Surrogate-model predictions

4H-SiC in P63mc, complex of arsenic replacing a carbon atom and interstitial hydrogen by surrogate HSE06 -> binding energy at E_F = mid-gap 0.37 eV
alpha-Al2O3 in R-3c, complex of C on the Al sublattice and the Be-on-Al substitution at nearest-neighbour separation by surrogate HSE06 -> binding energy for all-neutral constituents 4.59 eV
polar orthorhombic HfO2, nearest-neighbor pair of a lanthanum atom occupying a hafnium site and boron on the hafnium site by ML-predicted HSE06 -> binding energy for B_Hf(0) + La_Hf(0) → B_Hf–La_Hf(0) 1.65 eV
wurtzite AlN in P63mc, Y on the Al sublattice directly beside Zn at a site normally held by Al by estimated HSE06 -> binding energy (positive if they attract) (Y_Al(0) + Zn_Al(-1) → Y_Al–Zn_Al(-1)) 0.05 eV